Rough figures, taken from calculations and perturbed at random.

In the case of B in place of Ge or Si at the interface of Si0.5Ge0.5 on Si(111) (1.95×10¹⁴ per cm²) (remark: the alloy is an ordered stand-in), the interfacial segregation energy relative to bulk Si0.5Ge0.5 from approximate HSE is about 0.07 eV.
The approximate HSE number for the interfacial segregation energy (Ge bulk reference) of Na as an interstitial at the interface of GaAs on Ge(110) (1.46×10¹⁴ per cm²) is -0.2 eV.
According to approximate r²SCAN, the interfacial segregation energy relative to bulk Si0.5Ge0.5 for S substituting for Ge or Si at the Si0.5Ge0.5/Si(001) heterointerface (1.69×10¹⁴/cm²) (remark: the alloy is an ordered stand-in) equals -0.02 eV.
For reference, the approximate r²SCAN interfacial segregation energy relative to bulk GaSb for Mg replacing Ga at the interface between InAs and the GaSb(001) substrate (1.33×10¹⁴/cm²) is about -0.08 eV.
With approximate HSE, the interfacial segregation energy (Ge bulk reference) for substitutional Se on Ge or Si sites at the Ge/Si(001) interface (1.69×10¹⁴/cm²) is about -0.12 eV.
Here the interfacial segregation energy relative to bulk Si0.25Ge0.75 for Sb in place of Ge or Si at the interface of Ge on Si0.25Ge0.75(001) (0.79×10¹⁴ per cm²) (remark: the alloy is an ordered stand-in) is given by approximate r²SCAN as about -0.07 eV.
System: Li as an interstitial at the interface of Ge on Si(001) (1.69×10¹⁴ per cm²); functional: approximate HSE; interfacial segregation energy (Ge bulk reference): -0.07 eV.
For reference, the approximate r²SCAN interfacial segregation energy relative to bulk GaAs for Sc substituting for Al or Ga at the Al0.25Ga0.75As/GaAs(001) interface (0.78×10¹⁴/cm²) is -0.1 eV.
Modelling N in place of Ge or Si at the interface of Si0.5Ge0.5 on Si(111) (1.95×10¹⁴ per cm²) (remark: another sort of site lies lower; the alloy is an ordered stand-in) with approximate HSE, one finds that the interfacial segregation energy relative to bulk Si0.5Ge0.5 is about -0.34 eV.
